Estimates for ideal, clean interfaces

## P63/mmc Re(10-10) on Pm-3m TmIn3(110)
ML-predicted r2SCAN+rVV10 results
work of interfacial separation: 3.2 J/m2

## ThO$_{2}$ (111)–Mo (110) interface
ML-predicted r2SCAN+rVV10 results
remark: this method failed a lab check: a work of adhesion's change between two substrates
work of separation (WoS): 1.5 J/m2

## I4/mmm Ba2PbO4(112) on Cmcm CaPtO3(010)
ML-predicted r2SCAN+rVV10 results
work of interfacial separation: 2.6 J/m2

## face-centered cubic Ac (111)/fcc Cu (111) interface
ML-predicted r2SCAN+rVV10 results
work of interfacial separation: 2.6 J/m2

## orthorhombic WP$_{2}$ (010)/rhombohedral PtTe (0001) interface
ML-predicted r2SCAN+rVV10 results
work of interfacial separation: 0.5 J/m2

## TiAl3-type NbGa$_{3}$ (001)/orthorhombic Ni$_{2}$Si (001) interface
ML-predicted r2SCAN+rVV10 results
work of interfacial separation: 3.3 J/m2

## I-4 ZnAl2Te4(100) on Fm-3m GeTe(100)
ML-predicted r2SCAN+rVV10 results
work of interfacial separation: 0.2 J/m2

## cubic BaNbO$_{3}$ (100)/orthorhombic Ru$_{2}$Si (001) interface
ML-predicted r2SCAN+rVV10 results
work of interfacial separation: 2.7 J/m2